# Neural-network predictions (not calculations)

When amorphous FeZrCoP (atomic ratio Fe:Zr:Co:P = 69:16:6:9) is calculated with ML-DFT-r2SCAN (remark: a learned potential made the glass), the E$_{form}$ is -0.1 eV/atom.

When amorphous AsSbSe (atomic ratio As:Sb:Se = 11:24:65) is calculated with ML-r2SCAN+rVV10 (remark: a learned potential made the glass), the Young modulus is 18 GPa.